Estimates from a network trained on simulations for known or invented materials

We ran ML-DFT-r2SCAN on triclinic Lu7Ti4N12(21-2) (space group P-1, no. 2) and found that its WF is 2.70 eV.